Output of a DFT surrogate for materials that may not exist (not first-principles results):

We ran ML-r2SCAN+rVV10 with HSE06 band edges on HfSi(210) on GaP(110) (remark: this method failed a lab check) and found that its Schottky barrier Φn is 1.14 eV.

When BaAg5(11-21) on ZnSe(110) is calculated with ML-r2SCAN+rVV10 with HSE06 band edges (remark: this method failed a lab check), the Schottky barrier Φn is 0.92 eV.

We ran ML-r2SCAN+rVV10 with HSE06 band edges on Pm-3m SmRh(110) on I-43d Th3P4(100) (remark: this method failed a lab check; 4f levels left out) and found that its Schottky barrier Φn is -0.19 eV.

When Cu(111) on AgCu2PS4(110), fit 4 is calculated with ML-r2SCAN+rVV10 with HSE06 band edges (remark: this method failed a lab check), the Schottky barrier Φn is 1.36 eV.

When Pd4Se(100) on trigonal SiO2(10-10) is calculated with ML-r2SCAN+rVV10 with HSE06 band edges (remark: this method failed a lab check), the Schottky barrier Φn is 4.18 eV.

When CaAg(001) on AlInP2(001) [zincblende (100)] is calculated with ML-r2SCAN+rVV10 with HSE06 band edges (remark: this method failed a lab check), the Schottky barrier Φn is 0.92 eV.

We ran ML-r2SCAN+rVV10 with HSE06 band edges on TiN(100) on Bi2Se3O10(100) (remark: this method failed a lab check) and found that its Schottky barrier Φn is 1.07 eV.

When Ti3Al(10-10) on SiGe(110) is calculated with ML-r2SCAN+rVV10 with HSE06 band edges (remark: this method failed a lab check), the Schottky barrier Φn is 0.66 eV.

We ran ML-r2SCAN+rVV10 with HSE06 band edges on Al(110) on Ag2SiO3(011) (remark: this method failed a lab check) and found that its Schottky barrier Φn is 0.17 eV.

We ran ML-r2SCAN+rVV10 with HSE06 band edges on V3Sn(111) on Mg2GeO4(111) (remark: this method failed a lab check) and found that its Schottky barrier Φn is 0.88 eV.

We ran ML-r2SCAN+rVV10 with HSE06 band edges on Tl(0001) on Si2N2O(110) (remark: this method failed a lab check) and found that its Schottky barrier Φn is 4.12 eV.

We ran ML-r2SCAN+rVV10 with HSE06 band edges on P-31c Ti3O(10-11) on P63/mmc SrCuAs(0001) (remark: this method failed a lab check) and found that its Schottky barrier Φn is 0.56 eV.

We ran ML-r2SCAN+rVV10 with HSE06 band edges on Hf2Ge(211) on BeAl2O4(100) (remark: this method failed a lab check) and found that its Schottky barrier Φn is 4.33 eV.

When ZrIr3(100) on SiSe2(110) is calculated with ML-r2SCAN+rVV10 with HSE06 band edges (remark: this method failed a lab check), the Schottky barrier Φn is 0.90 eV.

When Pt2Si3(0001) on HgF2(111) is calculated with ML-r2SCAN+rVV10 with HSE06 band edges (remark: this method failed a lab check), the Schottky barrier Φn is -0.21 eV.

We ran ML-r2SCAN+rVV10 with HSE06 band edges on Fe(100) on GeSe(100) (remark: this method failed a lab check) and found that its Schottky barrier Φn is 0.37 eV.

When NiS(02-21) on hexagonal MoS2(0001) is calculated with ML-r2SCAN+rVV10 with HSE06 band edges (remark: this method failed a lab check), the Schottky barrier Φn is 0.79 eV.

We ran ML-r2SCAN+rVV10 with HSE06 band edges on Im-3m Nb(100) on Fm-3m K2PtCl6(111) (remark: this method failed a lab check) and found that its Schottky barrier Φn is 0.41 eV.

When Zr3AlN(001) on ZnSe(110) is calculated with ML-r2SCAN+rVV10 with HSE06 band edges (remark: this method failed a lab check), the Schottky barrier Φn is 0.44 eV.

We ran ML-r2SCAN+rVV10 with HSE06 band edges on YPt3(111) on Ga4GeO8(20-1) (remark: this method failed a lab check) and found that its Schottky barrier Φn is 0.17 eV.

We ran ML-r2SCAN+rVV10 with HSE06 band edges on Fd-3m LaNi2(111) on I-42d CuPN2(110) (remark: this method failed a lab check) and found that its Schottky barrier Φn is 2.06 eV.

We ran ML-r2SCAN+rVV10 with HSE06 band edges on MoP(10-10) on BiOF(001) (remark: this method failed a lab check) and found that its Schottky barrier Φn is 1.08 eV.

When I41/amd Mo2N(001) on I-42m Cu2CdSiS4(103) is calculated with ML-r2SCAN+rVV10 with HSE06 band edges (remark: this method failed a lab check), the Schottky barrier Φn is 1.04 eV.

We ran ML-r2SCAN+rVV10 with HSE06 band edges on MoSi2(110) on CuAlS2(101) (remark: this method failed a lab check) and found that its Schottky barrier Φn is 1.76 eV.

When fcc Co(111) on Na2Te(111) is calculated with ML-r2SCAN+rVV10 with HSE06 band edges (remark: this method failed a lab check), the Schottky barrier Φn is 0.33 eV.

We ran ML-r2SCAN+rVV10 with HSE06 band edges on Ni3Sn4(100) on GeSe(001), fit 4 (remark: this method failed a lab check) and found that its Schottky barrier Φn is 0.95 eV.

We ran ML-r2SCAN+rVV10 with HSE06 band edges on Fm-3m TbAs(100) on P21/m In6S7(001) (remark: this method failed a lab check; 4f levels left out) and found that its Schottky barrier Φn is 0.18 eV.

We ran ML-r2SCAN+rVV10 with HSE06 band edges on Cu(110) on RbGeI3(100) (remark: this method failed a lab check) and found that its Schottky barrier Φn is 0.64 eV.

When ZrSiS(001) on CoAsS(010) is calculated with ML-r2SCAN+rVV10 with HSE06 band edges (remark: this method failed a lab check), the Schottky barrier Φn is 0.63 eV.

When Nb3Pt(100) on 4H SiC(10-10) is calculated with ML-r2SCAN+rVV10 with HSE06 band edges (remark: this method failed a lab check), the Schottky barrier Φn is 1.55 eV.

We ran ML-r2SCAN+rVV10 with HSE06 band edges on Pd2B(110) on KNdTe2(0001) (remark: this method failed a lab check; 4f levels left out) and found that its Schottky barrier Φn is 1.08 eV.

We ran ML-r2SCAN+rVV10 with HSE06 band edges on Na(100) on HfSiO4(100) (remark: this method failed a lab check) and found that its Schottky barrier Φn is 1.54 eV.